Output of a DFT surrogate for real and hypothetical materials (not calculations):

Calculations on the (111) In3Ni2Si surface [Pn-3m, no. 224] with an ML model of the study of adsorption in HSE06 (starting from r²SCAN's structures) yield a hydrogen adsorption energy calculated with the HSE06 hybrid functional of -0.30 eV.
With ML-DFT-r2SCAN, we obtain for Ba2Mg2P3 [C2/m, no. 12] a static dielectric constant κ of 16.5.
Calculations on a neutral missing Ta atom (v_Ta) in Mo3Ta [P4/nmm, no. 129] (Ta-rich conditions) with ML-DFT-r2SCAN yield a defect formation enthalpy ΔH_f of 3.96 eV.
Calculations on bilayer CdP4N2H4Cl2 with ML-r²SCAN+rVV10 (remark: this method failed a lab check) yield an interlayer separation energy of 0.329 J/m².
Calculations on Sr solute in Ni at 850 K with ML-DFT-r2SCAN yield a ΔG_seg (bulk → GB) of -2.16 eV.
With ML-r²SCAN+rVV10, we obtain for monolayer phosphorene on Cr(110) an ideal work of separation (unrelaxed) of 5.05 J/m².
With ML-DFT-r2SCAN, we obtain for GaHf2Mn3 [R-3m, no. 166] a plasma energy ħω_p of 2.18 eV.
With ML-r²SCAN+rVV10, we obtain for SrTe2Tl2 [R-3m, no. 166] an electron band mass of 0.45 m₀.